Estimates, from a fitted model

# ML-estimated band-gap energy [eV]; ML-estimated volume per atom [Å³]; ML-estimated formation enthalpy [eV/atom]; ML-estimated thermal conductivity [W/(cm K)]; ML-estimated Debye temperature Θ_D [kelvin]
Cu0.57Tl0.43InTe2 0.84 31.3 -0.35 0.0077 165
Ga1.95C0.05O3 4.99 10.53 -2.24 0.078 548
Sr3Dy2P4S16 3.14 23.6 -1.33 0.010 263
Br0.85I0.15N 2.40 27.7 0.24 0.011 116
H8RuO7F7 2.86 10.60 -0.96 0.014 259
Sr0.97Ba0.03O 5.58 17.24 -3.05 0.057 416
Ba2Sb2O5 2.98 19.22 -2.30 0.018 242
monoclinic Cs3BiO4 [P2/c, No. 13] 2.29 23.9 -1.46 0.009 155
Ca2CdAs1.6P0.4 1.43 24.9 -1.03 0.014 294
LiYSe2 2.86 23.3 -1.93 0.026 268
AsCoTe2 0.43 22.3 -0.22 0.033 262
Sc1.99Yb0.01WO6 3.94 11.54 -3.19 0.076 549
Ca3NbSe7 1.31 24.9 -1.44 0.009 224
La2ZnMoS6 1.14 21.3 -1.65 0.011 296
Rb12I10O 4.03 45.4 -1.62 0.0070 115
In0.21Al0.79SnAsSe 1.11 25.5 -0.48 0.016 223